Estimated by a model fitted to DFT

film of P2<sub>1</sub> HfZrO<sub>4</sub>(001) [ferroelectric hafnia (100)] on R-3 MgPdF<sub>6</sub>(01-12) / surrogate r2SCAN+rVV10 / interfacial work of separation: 1.5 J m-2
NiGe(011)–Ni(111) interface / surrogate r2SCAN+rVV10 (remark: this method has passed no lab check, and failed one on pairs that react) / interfacial work of separation: 3.1 J m-2
film of I4<sub>1</sub>/amd ZrSiO<sub>4</sub>(100) on R3m ZrCl<sub>2</sub>(0001) / surrogate r2SCAN+rVV10 / interfacial work of separation: 0.3 J m-2
Al-terminated V<sub>2</sub>AlC(0001)–AgMg(110) interface / surrogate r2SCAN+rVV10 (remark: this method has passed no lab check, and failed one on pairs that react) / interfacial work of separation: 2.4 J m-2
film of P4<sub>1</sub>32 Ta<sub>3</sub>Al<sub>2</sub>C(110) on Fm-3m Mg<sub>2</sub>Sn(110) / surrogate r2SCAN+rVV10 (remark: this method failed a lab check: work of separation) / interfacial work of separation: 2.1 J m-2
film of P6<sub>3</sub>/mmc Ti(0001) on Pna2<sub>1</sub> CdP<sub>2</sub>(110) / surrogate r2SCAN+rVV10 (remark: this method failed a lab check: work of separation) / interfacial work of separation: 3 J m-2
Fd-3m MgCu2(100) on Pm-3m TbMg(100) / surrogate r2SCAN+rVV10 / interfacial work of separation: 2.5 J m-2
film of P-6m2 NbN(10-10) on I4/mcm Nb<sub>5</sub>Si<sub>3</sub>(100) / surrogate r2SCAN+rVV10 / interfacial work of separation: 2.8 J m-2
film of P-3m1 Ta<sub>2</sub>C(0001) on Fm-3m LaMg<sub>3</sub>(111) / surrogate r2SCAN+rVV10 / interfacial work of separation: 3 J m-2
Cmcm ScGe(111) on I41/a BaWO4(101) / surrogate r2SCAN+rVV10 (remark: this method failed a lab check: work of separation) / interfacial work of separation: 0.7 J m-2
Pm-3m ZrRu(100) on Im-3m Ta(100) / surrogate r2SCAN+rVV10 / interfacial work of separation: 6.7 J m-2
film of Pmc2<sub>1</sub> AlGaN<sub>2</sub>(110) [wurtzite (10-10)] on I4<sub>1</sub>/a SrAu<sub>2</sub>O<sub>4</sub>(100) / surrogate r2SCAN+rVV10 / interfacial work of separation: 2.5 J m-2
film of Fm-3m LaSe(100) on Pm-3n W(100) / surrogate r2SCAN+rVV10 / interfacial work of separation: 2.2 J m-2
film of Fd-3m LiGa(110) on Pnma LaYO<sub>3</sub>(100) / surrogate r2SCAN+rVV10 (remark: this method failed a lab check: work of separation) / interfacial work of separation: 1.2 J m-2
film of I4/mcm Zr<sub>2</sub>Ni(110) on Fd-3m HfW<sub>2</sub>(111) / surrogate r2SCAN+rVV10 / interfacial work of separation: 5.7 J m-2
film of P2<sub>1</sub>/m MoTe<sub>2</sub>(001) on I4<sub>1</sub>/amd GdVO<sub>4</sub>(100) / surrogate r2SCAN+rVV10 (remark: this method failed a lab check: work of separation) / interfacial work of separation: 0.3 J m-2
film of Pnma NiSi(001) on P4/mmm FePd(101) / surrogate r2SCAN+rVV10 / interfacial work of separation: 3.3 J m-2
film of I4/mcm Zr<sub>2</sub>Ni(110) on R-3m TlBiTe<sub>2</sub>(01-12) / surrogate r2SCAN+rVV10 (remark: this method failed a lab check: work of separation) / interfacial work of separation: 2.3 J m-2
film of Pnma Cr<sub>3</sub>C<sub>2</sub>(100) on Fm-3m Fe<sub>3</sub>Al(100) / surrogate r2SCAN+rVV10 / interfacial work of separation: 5.2 J m-2
film of P-4m2 Si<sub>3</sub>Ge(112) [diamond structure (110)] on P6<sub>3</sub>/mmc LiO(11-20) / surrogate r2SCAN+rVV10 / interfacial work of separation: 3.4 J m-2
Fm-3m Pt(111) on Pm-3m NdB6(111) / surrogate r2SCAN+rVV10 / interfacial work of separation: 3.4 J m-2
film of Pmn2<sub>1</sub> Ag<sub>3</sub>PS<sub>4</sub>(010) on P6<sub>3</sub>/m Si<sub>3</sub>N<sub>4</sub>(0001) / surrogate r2SCAN+rVV10 / interfacial work of separation: 1.4 J m-2
film of Fm-3m Li<sub>2</sub>Te(110) on Fm-3m LuN(100) / surrogate r2SCAN+rVV10 / interfacial work of separation: 0.6 J m-2
Pm-3m LiTl(111) on P42/nmc HfO2(001) / surrogate r2SCAN+rVV10 (remark: this method failed a lab check: work of separation) / interfacial work of separation: 1 J m-2
film of Fd-3m Ti<sub>2</sub>C(111) on C2/m CoGe(001) / surrogate r2SCAN+rVV10 / interfacial work of separation: 4.6 J m-2
Pm-3m AuZn(100) on P63/mmc Lu(10-11) / surrogate r2SCAN+rVV10 / interfacial work of separation: 3.7 J m-2
Fm-3m LiBr(110) on P63/mmc MoS2(0001) / surrogate r2SCAN+rVV10 / interfacial work of separation: 0.2 J m-2
film of P4/nmm CuMnAs(001) on Pmmn Cu<sub>3</sub>Al(021) / surrogate r2SCAN+rVV10 / interfacial work of separation: 3.1 J m-2
film of P6<sub>3</sub>mc MoN(10-10) on P6<sub>3</sub>/mmc AuSn(10-10) / surrogate r2SCAN+rVV10 / interfacial work of separation: 1.6 J m-2
film of P6<sub>3</sub>mc BeO(10-10) on Amm2 BaTiO<sub>3</sub>(100) / surrogate r2SCAN+rVV10 / interfacial work of separation: 1.1 J m-2
film of Pm-3m TmAu(110) on Cmmm BiTi<sub>8</sub>O<sub>7</sub>(010) / surrogate r2SCAN+rVV10 / interfacial work of separation: 2 J m-2
film of I-4 Zr<sub>3</sub>Te(110) on Fm-3m AgCl(110) / surrogate r2SCAN+rVV10 (remark: this method failed a lab check: work of separation) / interfacial work of separation: 3.1 J m-2